# Predictions of a model fitted to DFT (not simulated directly)

## monoclinic Al2IrTi (P2_1/m)
ML-r2SCAN meta-GGA results
plasma frequency: 3.25 eV

## triclinic As2GeO4Rb2S2 (P1)
ML-r²SCAN+rVV10 results
estimated E_gap: 3.17 eV

## BiZrTaO6 (P-31c), at 300 K
ML-r2SCAN meta-GGA results
lattice thermal conductivity κl in the absence of isotopic disorder: 1.94 W m-1 K-1

## amorphous Ga55Ag45 oxide
ML-r²SCAN+rVV10 results
remark: a learned potential made the glass
modulus of elasticity: 80 GPa

## amorphous Zr63B27Fe10
ML-r2SCAN meta-GGA results
remark: a learned potential made the glass; the modulus is about 15% above a fully relaxed glass's
modulus of elasticity: 103 GPa

## monoclinic MoSe4Tl2 (P2_1/c), (101)-oriented surface
ML-r2SCAN meta-GGA results
surface formation energy: 0.11 J/m2

## Ga–Ta–O–N glass (27.9 at.% Ga, 10.3 at.% Ta, 50 at.% O and 11.7 at.% N)
ML-r2SCAN meta-GGA results
remark: a learned potential made the glass
ΔEf: -2.14 eV per atom

## tetragonal dysprosium orthovanadate (I4_1/a), (001)-oriented surface, from the bulk band edges
ML-HSE06 hybrid DFT results
remark: 4f levels left out
E_vac − E_VBM: 8.44 eV